A fitted model's guesses for possibly hypothetical materials.

[ML-r2SCAN] In3Pd4Y2 (space group P-3m1, #164): reflectance (dip in reflectance) = 36.3 %